Estimated by a model fitted to DFT

rutile TiO2, W_Ti-Mn_i complex by estimated HSE06 -> pair binding energy at total charge +3 0.24 eV
4H-SiC, silver substituting for carbon paired with a Si_C substitution by ML-HSE06 -> reaction energy gain for Ag_C(-3) + Si_C(0) → Ag_C–Si_C(-3) -0.04 eV
ferroelectric orthorhombic HfO2, Ti on the Hf sublattice as a nearest neighbour of the Hf interstitial by surrogate HSE06 -> binding energy (positive if they attract) (Ti_Hf(-1) + Hf_i(-1) → Ti_Hf–Hf_i(-2)) 1.17 eV
wurtzite GaN, extra Mn atom between lattice sites and Ba on the Ga sublattice on neighbouring sites by estimated HSE06 (remark: shallow levels aren't counted) -> location of ε(+1/0) above the valence band edge 2.21 eV
monoclinic ZrO2, Sr at a site normally held by Zr immediately neighbouring a vacancy left by a missing Zr atom by surrogate HSE06 (remark: shallow levels aren't counted) -> 0/-2 ionization level above the VBM 1.56 eV
hafnon (HfSiO4), interstitial C with an extra Ni atom between lattice sites as its nearest neighbour by estimated HSE06 -> binding energy (positive if they attract) (C_i(+2) + Ni_i(+2) → C_i–Ni_i(+4)) -0.11 eV
cubic GaAs, first-neighbour pair formed by Mg occupying one Ga site and a single C atom replacing As by ML-predicted HSE06 -> binding energy with the Fermi level at mid-gap -0.15 eV
zinc-blende AlAs, complex of substitutional Li on the Al site and substitutional Re on the Al site at nearest-neighbour separation by ML-predicted HSE06 (remark: shallow levels aren't counted) -> ε(0/-1) − E_V 1.06 eV
rock-salt MgO, Ga_Mg-Fe_i pair by estimated HSE06 (remark: shallow levels aren't counted) -> transition level below conduction band (+3/+2) 4.23 eV
zinc-blende GaSb, Y on Ga's site next to interstitial Na by surrogate HSE06 -> binding energy for all-neutral constituents 0.11 eV
α-quartz SiO2, nearest-neighbor pair of a Te atom occupying an O site and S in place of one O atom by ML-HSE06 (remark: shallow levels aren't counted) -> transition level above valence band (+2/+1) 1.78 eV
silicon, Si vacancy beside Ag replacing a Si atom by ML-estimated HSE06 (remark: shallow levels aren't counted) -> transition level above valence band (+1/0) 0.14 eV
bulk 2H-MoS2, nearest-neighbor pair of a Se atom occupying a S site and a K atom occupying a Mo site by surrogate HSE06 -> charge-conserving binding energy for K_Mo(-3) + Se_S(0) → K_Mo–Se_S(-3) -0.12 eV
diamond-cubic Ge, vacant Ge site paired with a Be atom at an interstitial site by ML-estimated HSE06 -> binding energy at E_F = the valence band's top 1.82 eV
α-Al2O3 in R-3c, nearest-neighbor pair of a Zr_Al substitution and W replacing an Al atom by estimated HSE06 (remark: shallow levels aren't counted) -> (+4/+3) level measured from the valence band maximum 1.95 eV
C in Fd-3m, P on C's site next to vanadium (V, which isn't a vacancy) on C's site by ML-predicted HSE06 hybrid DFT -> pair binding energy ((P_C-vanadium_C)× from P_C• + vanadium_C′, positive = bound) 0.8 eV